Surrogate-model predictions

According to ML-predicted r2SCAN+rVV10, P63/mmc Mg(10-11) on Fm-3m Pb(111) has a work of separation per unit area of 1.2 J m⁻².
According to ML-predicted r2SCAN+rVV10, cubic ZnS(100) covered by cubic Ir(110) (remark: this method failed a lab check: work of separation) has a work of separation per unit area of 2.3 J m⁻².
According to ML-predicted r2SCAN+rVV10, cubic Pt(100) covered by hexagonal CuS(0001) has a work of separation per unit area of 2.3 J m⁻².
According to ML-predicted r2SCAN+rVV10, SiO$_2$(101) (I$\bar{4}$2d) covered by rhombohedral Zr$_3$O(0001) (remark: this method failed a lab check: work of separation) has a work of separation per unit area of 3.1 J m⁻².
According to ML-predicted r2SCAN+rVV10, cubic Li(111) covered by hexagonal YGa$_2$(0001) has a work of separation per unit area of 1.9 J m⁻².
At the ML-predicted r2SCAN+rVV10 level, orthorhombic YFeO$_3$(110) covered by tetragonal Pt$_3$Ge(101) (remark: this method failed a lab check: work of separation) shows a work of separation per unit area of 1.9 J m⁻².
At the ML-predicted r2SCAN+rVV10 level, orthorhombic FeSi$_2$(110) covered by orthorhombic HfGe$_2$(010) (remark: this method failed a lab check: work of separation) shows a work of separation per unit area of 2.8 J m⁻².
At the ML-predicted r2SCAN+rVV10 level, cubic Ge(110) covered by tetragonal V$_3$B$_2$(201) (remark: this method failed a lab check: work of separation) shows a work of separation per unit area of 3.1 J m⁻².
At the ML-predicted r2SCAN+rVV10 level, orthorhombic V$_3$B$_4$(001) covered by cubic NbN(100) shows a work of separation per unit area of 5.9 J m⁻².
At the ML-predicted r2SCAN+rVV10 level, orthorhombic Bi$_2$TeO$_6$(010) covered by cubic Cu(111) (remark: this method failed a lab check: work of separation) shows a work of separation per unit area of 1.6 J m⁻².
At the ML-predicted r2SCAN+rVV10 level, cubic CdS(100) covered by cubic Co$_2$FeAl(100) (remark: this method failed a lab check: work of separation) shows a work of separation per unit area of 2.5 J m⁻².
At the ML-predicted r2SCAN+rVV10 level, tetragonal PtS(101) on a cubic Tl2PtCl6(100) substrate shows a work of separation per unit area of 0.8 J m⁻².
At the ML-predicted r2SCAN+rVV10 level, P63/mmc Ta2AlC(0001) on C2/c SrAl4O7(100) (remark: this method failed a lab check: work of separation) shows a work of separation per unit area of 1.9 J m⁻².
According to ML-predicted r2SCAN+rVV10, Ir(111) bonded to ilmenite-structured ZnTiO$_3$(10$\bar{1}$4) (remark: this method failed a lab check: a work of adhesion's change between two substrates) has an interface separation energy of 1.4 J m⁻².
At the ML-predicted r2SCAN+rVV10 level, tetragonal Bi$_2$OS$_2$(001) covered by tetragonal HfSiO$_4$(101) shows a work of separation per unit area of 0.7 J m⁻².
At the ML-predicted r2SCAN+rVV10 level, tetragonal Rb$_2$HgO$_2$(001) covered by tetragonal Zr$_2$Si(211) (remark: this method failed a lab check: work of separation) shows a work of separation per unit area of 0.3 J m⁻².
According to ML-predicted r2SCAN+rVV10, cubic LuN(100) covered by cubic MgO(100) has a work of separation per unit area of 0.6 J m⁻².
At the ML-predicted r2SCAN+rVV10 level, TiN(001) on N-ended Ti3AlN(111) (antiperovskite structure) (remark: this method has passed no lab check, and failed one on pairs that react) shows an interface separation energy of 2.1 J m⁻².
According to ML-predicted r2SCAN+rVV10, tetragonal CuGaSe$_2$(101) covered by hexagonal Os(10$\bar{1}$0) (remark: this method failed a lab check: work of separation) has a work of separation per unit area of 2.1 J m⁻².
At the ML-predicted r2SCAN+rVV10 level, Fm-3m Co2FeAl(111) on Fm-3m Pt(100) shows a work of separation per unit area of 4.9 J m⁻².
At the ML-predicted r2SCAN+rVV10 level, Fm-3m Na2O(110) on F-43m TiPtSn(110) shows a work of separation per unit area of 1.7 J m⁻².
At the ML-predicted r2SCAN+rVV10 level, cubic PbS(111) covered by hexagonal WSe$_2$(0001) shows a work of separation per unit area of 0.3 J m⁻².
According to ML-predicted r2SCAN+rVV10, cubic Pb(111) covered by orthorhombic ZrGe(001) has a work of separation per unit area of 1.4 J m⁻².
According to ML-predicted r2SCAN+rVV10, I-42d CuPN2(101) on I4/mmm Sr3Ti2O7(001) has a work of separation per unit area of 1.5 J m⁻².
At the ML-predicted r2SCAN+rVV10 level, R-3m Ti8C5(01-12) on Pm-3m RbCaF3(100) (remark: this method failed a lab check: work of separation) shows a work of separation per unit area of 1.3 J m⁻².
According to ML-predicted r2SCAN+rVV10, R-3m Ti5Al2C3(0001) on C2/m Ga4GeO8(20-1) (remark: this method failed a lab check: work of separation) has a work of separation per unit area of 3.9 J m⁻².
At the ML-predicted r2SCAN+rVV10 level, cubic LaPt$_2$(110) covered by hexagonal Mg(0001) shows a work of separation per unit area of 2.4 J m⁻².
According to ML-predicted r2SCAN+rVV10, cubic LaPd$_3$(100) covered by cubic ThP(100) has a work of separation per unit area of 3 J m⁻².
At the ML-predicted r2SCAN+rVV10 level, hexagonal BaTiSi$_3$O$_9$(0001) covered by cubic Ar(111) shows a work of separation per unit area of 0.1 J m⁻².
According to ML-predicted r2SCAN+rVV10, orthorhombic Ba$_2$PdF$_6$(100) covered by cubic ZnSe$_2$(100) has a work of separation per unit area of 0.8 J m⁻².
According to ML-predicted r2SCAN+rVV10, cubic LaZn(100) covered by cubic Ni$_3$Si(110) has a work of separation per unit area of 3.8 J m⁻².
At the ML-predicted r2SCAN+rVV10 level, orthorhombic Sr$_3$GeO(100) covered by cubic FeNi$_3$(110) (remark: this method failed a lab check: work of separation) shows a work of separation per unit area of 1.6 J m⁻².